Formula & Space group & System & Functional & Remark & Result \\
\hline
CoRhSb2 & P-3m1, No. 164 & - & ML-r²SCAN+rVV10 & - & G 69 GPa \\
Lu6NbAsO14 & P31m, No. 157 & - & ML-r2SCAN meta-GGA & - & static k value 17.5 \\
amorphous As34Ga7Se59 & - & - & ML-r²SCAN+D3 & a learned potential made the glass & E_form -0.11 eV/atom \\
Ba2AlIn3Pd2O12 & P21/c, No. 14 & - & ML-r2SCAN meta-GGA & - & estimated band gap 1.94 eV \\
Ga7SmP8 & F-43m, No. 216 & - & ML-r2SCAN meta-GGA & - & average linear thermal expansivity at T = 300 K 5.9 10⁻⁶/K \\
BaO(100) (Fm-3m) grown on Sr2Nb2O7(010) (Cmc21) & - & - & ML-r²SCAN+rVV10 & this method failed a lab check & work of separation 0.71 J m⁻² \\
crystalline AlTa on amorphous HfO2 with 2 O/nm² between them & - & - & ML-r2SCAN meta-GGA & a learned potential made the glass & unrelaxed work of separation 3.01 J m⁻² \\
CaSb2As2O7 & R32, No. 155 & Sb-site Te (Te_{Sb}) & ML-r²SCAN with HSE06 band edges & further charges may be stable & (+/0) charge transition level above the VBM 2.79 eV \\
nickel(II) nitrate & Pa-3, No. 205 & - & ML-r²SCAN+U & - & average electron effective mass 16.0 m_e \\
Co1−xGex (x = 0.90625)/Si heterojunction, pseudomorphic on Si0.25Ge0.75(110) & - & - & ML-HSE06 + spin-orbit coupling & this method failed a lab check & CBO (second layer relative to the first layer) -0.42 eV \\
monolayer GaTe on NiSi2(111) & - & - & ML-r²SCAN+rVV10 with HSE06 band edges & this method failed a lab check & electron Schottky barrier 0.91 eV \\
platinum & - & dilute W dopant & ML-r2SCAN meta-GGA & - & dissolution energy from the elemental solute -1.91 eV \\
Si1−xGex (x = 0.03125)/Si1−xGex (x = 0.8125) heterojunction, pseudomorphic on Si(001) & - & - & ML-HSE06 + spin-orbit coupling & this method failed a lab check & CBO (second layer relative to the first layer) 0.29 eV \\
FrAgBr2 & Cmcm, No. 63 & (001) slab, from the bulk band edges & ML-HSE06 hybrid DFT & - & ionisation energy 5.98 eV \\
a-Ba0.4Hf0.38W0.11Al0.11O1.66 & - & - & ML-r2SCAN meta-GGA & a learned potential made the glass & dielectric constant κ (static) 13.6 \\
CrGeVO6 & P42nm, No. 102 & - & ML-HSE06 hybrid DFT & - & estimated band gap 1.81 eV \\
aluminum & - & dilute Sn dopant & ML-r2SCAN meta-GGA & - & dissolution energy from the elemental solute 1.14 eV \\
bilayer MnAgTe & - & - & ML-r²SCAN+rVV10 & this method failed a lab check & work of separation 0.376 J m⁻² \\
GeRh$_3$Tm$_2$ & No. 166 & Ge/Tm site exchange, charge: 0 & ML-r2SCAN meta-GGA & - & E_f (close antisite pair) 2.41 eV \\
InxGa1−xAs (x = 0.5)/HgxZn1−xSe (x = 0.625) heterojunction, pseudomorphic on InP(001) & - & - & ML-HSE06 + spin-orbit coupling & this method failed a lab check & CBO (second layer relative to the first layer) -0.47 eV \\
Ag & P63/mmc & dilute Si solute & ML-r2SCAN meta-GGA & - & dissolution energy from the elemental solute 0.79 eV \\
tantalum(V) oxybromide & P21/m, No. 11 & - & ML-r²SCAN+rVV10 & - & estimated band gap 2.64 eV \\
RhTe2/GaN(10-10) metal-semiconductor junction & - & - & ML-r2SCAN meta-GGA & - & interfacial energy per unit area (γ_int) 1.62 J m⁻² \\
Ba3SiO5(112) (I4/mcm)/AgCuS(010) (Cmcm) heterojunction & - & - & ML-r²SCAN+rVV10 with HSE06 band edges & - & VBO (film relative to the substrate) 0.17 eV \\